Rough figures, taken from calculations and perturbed at random.

Property: valence offset (film less substrate); system: Pnma YF3(010) on I-42d CuInTe2(110); approximate r2SCAN+rVV10 with HSE06 band edges value: -6.5 eV.
For Si migration by the vacancy mechanism in Ag (Fm-3m, fcc, on Ag's site, paired with a vacancy of Ag), the activation energy of diffusion at the approximate DFT (r2SCAN) level of theory is 0.9 eV.
Here the upper bound on the migration barrier (in all three dimensions) for migration of the Pt interstitial in GaInO₄Zn (P2/m, no. 10, ordered crystalline, 2+ charge state) is given by approximate DFT (r2SCAN) as about 3.84 eV.
Approximate hybrid DFT (HSE06) puts the binding energy (positive if they attract) (between neutral defects) for a Cl(O)-V(O) pair in α-Al₂O₃ (R-3c, no. 167) at 2.0 eV.
At the approximate DFT (r2SCAN) level, the lowest energy found relative to the nearest pair (charge 0, 3.43 Å apart) for a Cl(O)-Mg(Al) pair in alpha-Al₂O₃ (R-3c, no. 167) is 0.18 eV.
In this work, the binding energy (positive if they attract) (Ta_Hf(0) + N_i(-3) → Ta_Hf–N_i(-3)) for a Ta(Hf)-Nᵢ pair in baddeleyite-type HfO₂ (remark: Ta_Hf–N_i can rearrange into a lower defect; N_i(-3) can rearrange into a lower defect; the host may rearrange around N_i(-3); N_i can rearrange into a lower defect) at the approximate PBE0 level is about 0.18 eV.
Approximate DFT (r2SCAN) predicts the segregation energy at the deepest site for the Rh(Pd) alloy at 450 K to be about -0.16 eV.
For the transition level above valence band (+1/-1) for a Sr(Hf)-Ta(Hf) pair in ferroelectric orthorhombic HfO₂ (remark: the host may rearrange around Sr_Hf–Ta_Hf(+1)), the approximate hybrid DFT (HSE06) value is about 1.20 eV.
Property: binding energy (positive if they attract) (Fermi level at mid-gap); system: Pt on Si's site next to Zn on Si's site in diamond cubic Si (Fd-3m); approximate hybrid DFT (HSE06) value: 2.01 eV.
For the Ta₃Hf/a-ZrO₂ interface (remark: a learned potential made the glass; doubtful), the approximate r2SCAN with HSE06 band edges hole barrier is 3.4 eV.
The approximate DFT (r2SCAN) value of the metastable transition level above valence band (0/-1) for Zr on In's site next to interstitial O in bixbyite In2O3 (Ia-3) is about 1.11 eV.
At the approximate hybrid DFT (HSE06) level, the metastable transition level above valence band (+2/+1) for a C(Al)-C(Al) pair in alpha-Al₂O₃ is about 4.46 eV.
Our approximate hybrid DFT (HSE06) estimate of the transition level below conduction band (+1/0) for Y on Hf's site next to interstitial Cu in monoclinic HfO2 (P21/c) is about 2.4 eV.
In approximate HSE06+SOC, the electron barrier from the first layer into the second associated with In0.9375Al0.0625As0.875Sb0.125/Al0.0625Ga0.9375Sb on InAs(001) is about 0.71 eV.
Estimated transition level below conduction band (+2/+1) for a F(O)-Hf(Al) pair in rhombohedral AlLaO₃ (approximate hybrid DFT (HSE06)): about -0.2 eV.
For a system consisting of trigonal SiO₂(01-11)/hexagonal CdS(11-20), the approximate r2SCAN+rVV10 with HSE06 band edges conduction offset (film less substrate) is 3.5 eV.
Applied to S on O's site next to interstitial Ga in β-Ga2O3 (C2/m) (remark: S_O–Ga_i(+7) may not be converged; S_O(+4) may not be converged; the host may rearrange around S_O(+4)), approximate hybrid DFT (HSE06) gives the binding energy (positive if they attract) (Fermi level at the host's own trapped hole's level) as about -2.4 eV.
The approximate hybrid DFT (HSE06) data give the transition level below conduction band (+5/+3) for S on O's site next to Si on Ga's site in beta-Ga2O3 (C2/m) (remark: S_O–Si_Ga(+5) has rearranged away from the named sites; S_O–Si_Ga(+5) may not be converged; the host may rearrange around S_O–Si_Ga(+5)) as about 3.3 eV.
